Compound; Space group; Functional; Result
DyNiGa4; Cmcm; ML-r²SCAN; resistivity times mean free path along worst axis 26.9 ×10⁻¹⁶ Ω m²
Ba2Fe2CoSi3Ir2; P4/mmm; ML-r²SCAN; interband ε2 (2 eV) 15.0